Surrogate-model predictions

{"formula": "A-type La2O3", "case": "complex of gallium at an oxygen site and interstitial lithium", "xc": "estimated HSE06", "remark": "shallow levels aren't counted", "+2/+1 level relative to the VBM [eV]": 2.89}
{"formula": "Hf0.5Zr0.5O2 in hafnia's polar orthorhombic form, with Hf and Zr in alternate (001) planes", "case": "substitutional Zn on the Zr site and W at a site normally held by Hf on neighbouring sites", "xc": "ML-HSE06", "remark": "shallow levels aren't counted", "thermodynamic charge transition level (-1/-2) from the valence band [eV]": 3.88}